HfLa2NiRu2In3 (space group Amm2) by ML-DFT (r2SCAN) → width of the hyperbolic frequency range 0.000 eV
Li6NiRh (space group P-6m2) by ML-DFT (r2SCAN) → width of the hyperbolic frequency range 0.000 eV